Estimates from a network trained on simulations for materials that may not exist.

Q: What does ML-r²SCAN+rVV10 give for (H3O)2SiF6·2H2O in P21/c?
A: The m$_{e}$* is 0.6 m_0.

Q: What does ML-r²SCAN give for triclinic Mo$_{2}$K$_{2}$O$_{5}$ in #1?
A: The m$_{e}$* is 3 m_0.

Q: What does ML-r²SCAN give for tetragonal PdCaBaO$_{3}$ in #122?
A: The m$_{e}$* is 0.7 m_0.

Task: estimate the ML-r²SCAN+rVV10 result for Lu2TeSeI2 in P3m1.
Answer: m$_{e}$* 0.7 m_0